Output of a DFT surrogate (not calculations):

GaAs0.5Sb0.5/In0.8125Al0.1875As0.875Sb0.125 heterojunction, pseudomorphic on GaSb(001) / ML-HSE06 + SOC / estimated second layer's gap 0.45 eV
GaAs0.25P0.75/Zn0.9375Mg0.0625S0.1875Se0.8125 heterojunction, pseudomorphic on Si0.65625Ge0.34375(001) / ML-HSE06 + SOC / estimated second layer's gap 2.4 eV
In0.625Ga0.375As0.5P0.5/InP heterojunction, pseudomorphic on GaP0.625Sb0.375(001) / ML-HSE06 + SOC / estimated second layer's gap 1.4 eV
Si0.125Ge0.875/Si0.75Ge0.25 on Si0.875Ge0.125(001) / ML-HSE06 + SOC / estimated second layer's gap 1.0 eV
Hg0.625Mg0.375Te/Zn0.375Mg0.625Te heterojunction, pseudomorphic on CdTe(001) / ML-HSE06 + SOC / estimated second layer's gap 2.3 eV
Si0.96875Ge0.03125/Si0.375Ge0.59375Sn0.03125 heterojunction, pseudomorphic on Si0.875Sn0.125(110) / ML-HSE06 + SOC / estimated second layer's gap 0.8 eV
Zn0.9375Cd0.0625S0.625Te0.375/Ge heterojunction, pseudomorphic on AlAs0.75P0.25(110) / ML-HSE06 + SOC / estimated second layer's gap 0.7 eV
In0.0625Al0.75Ga0.1875Sb/AlSb heterojunction, pseudomorphic on InAs(001) / ML-HSE06 + SOC / estimated second layer's gap 1.4 eV